Estimates, from a fitted model

# ML-estimated Young's modulus [GPa]; ML-estimated Debye temperature [K]; ML-estimated volume per atom [Å³]
C6H8AuNi3: 42.4 302 9.30
Al-Pt compound Al0.29Pt3.71: 183 238 14.94
La5N3 (lanthanum nitride): 89 246 22.7
BiSbMo2O8: 83 297 13.93
CeNi4Sb12: 121 264 22.7
SnCdGe3Te5: 43.3 184 28.8
Ta0.05Be0.95C: 317 985 7.71
YNbTaTiZrN0.75C4.25: 357 535 12.53